Machine-learning estimates, not calculations

{"compound": "Mo3Ge(100) on a SnO2(100) substrate", "method": "ML-predicted r²SCAN+rVV10", "remark": "this method failed a lab check: work of separation", "work of separation (WoS) [J m-2]": 2.6}
{"compound": "Pm-3m YZn(100) on P42/nmc HfO2(100)", "method": "ML-predicted r²SCAN+rVV10", "remark": "this method failed a lab check: work of separation", "work of separation (WoS) [J m-2]": 2.3}
{"compound": "CoAl(110) on N-ended Ti3AlN(001) (antiperovskite structure)", "method": "ML-predicted r²SCAN+rVV10", "remark": "this method has passed no lab check, and failed one on pairs that react", "interfacial cleavage energy [J m-2]": 3.2}
{"compound": "TbHg(100) on a BiOCl(001) substrate", "method": "ML-predicted r²SCAN+rVV10", "remark": "this method failed a lab check: work of separation", "work of separation (WoS) [J m-2]": 1.9}
{"compound": "NdB6(111) on a TaN(10-11) (P-6m2) substrate", "method": "ML-predicted r²SCAN+rVV10", "work of separation (WoS) [J m-2]": 3}
{"compound": "Ta3B2(110) on a TaRu(110) substrate", "method": "ML-predicted r²SCAN+rVV10", "work of separation (WoS) [J m-2]": 6.5}
{"compound": "Pd(111)/rhombohedral perovskite-type LaAlO3(10−14) interface", "method": "ML-predicted r²SCAN+rVV10", "remark": "this method failed a lab check: a work of adhesion's change between two substrates", "interfacial cleavage energy [J m-2]": 1.4}
{"compound": "MgCl2(0001) on a SrCu2O2(101) substrate", "method": "ML-predicted r²SCAN+rVV10", "work of separation (WoS) [J m-2]": 0.3}
{"compound": "Ru(0001) on a Cu3Au(100) substrate", "method": "ML-predicted r²SCAN+rVV10", "work of separation (WoS) [J m-2]": 4.1}
{"compound": "cubic CdS(110) on a GaAs(100) substrate", "method": "ML-predicted r²SCAN+rVV10", "work of separation (WoS) [J m-2]": 0.9}
{"compound": "ZrSiS(001) on a W5Si3(100) substrate", "method": "ML-predicted r²SCAN+rVV10", "work of separation (WoS) [J m-2]": 1.4}
{"compound": "Ag2SeO4(001) on a CaCrO4(110) substrate", "method": "ML-predicted r²SCAN+rVV10", "work of separation (WoS) [J m-2]": 1}
{"compound": "RbI(110) on a GeS(001) substrate", "method": "ML-predicted r²SCAN+rVV10", "work of separation (WoS) [J m-2]": 0.3}
{"compound": "Nb21S8(110) on a Cr2AlC(0001) substrate", "method": "ML-predicted r²SCAN+rVV10", "work of separation (WoS) [J m-2]": 4.4}
{"compound": "Fddd TiGe2(010) on P-3m1 SnSe2(0001)", "method": "ML-predicted r²SCAN+rVV10", "remark": "this method failed a lab check: work of separation", "work of separation (WoS) [J m-2]": 1.2}
{"compound": "Cmcm InI(010) on F-43m AlAs(110)", "method": "ML-predicted r²SCAN+rVV10", "work of separation (WoS) [J m-2]": 0.4}
{"compound": "Na(110) on an AcH2(111) substrate", "method": "ML-predicted r²SCAN+rVV10", "work of separation (WoS) [J m-2]": 0.6}
{"compound": "InBi(001) on a VNi3(001) substrate", "method": "ML-predicted r²SCAN+rVV10", "work of separation (WoS) [J m-2]": 1.6}
{"compound": "Fm-3m ScS(100) on R-3c Ga2O3(01-12)", "method": "ML-predicted r²SCAN+rVV10", "remark": "this method failed a lab check: work of separation", "work of separation (WoS) [J m-2]": 1.8}
{"compound": "Pd(110) on an Ag5SbS4(010) substrate", "method": "ML-predicted r²SCAN+rVV10", "remark": "this method failed a lab check: work of separation", "work of separation (WoS) [J m-2]": 2.8}
{"compound": "P63/mmc Cd(0001) on Fd-3m YPt2(110)", "method": "ML-predicted r²SCAN+rVV10", "work of separation (WoS) [J m-2]": 2.3}
{"compound": "KNdS2(0001) on a Rb2TeCl6(100) substrate", "method": "ML-predicted r²SCAN+rVV10", "work of separation (WoS) [J m-2]": 0.5}
{"compound": "SrMg2As2(0001) on a Sb2Te3(0001) substrate", "method": "ML-predicted r²SCAN+rVV10", "work of separation (WoS) [J m-2]": 0.5}
{"compound": "LaZn5(0001) on a Ti2N(210) substrate", "method": "ML-predicted r²SCAN+rVV10", "work of separation (WoS) [J m-2]": 3}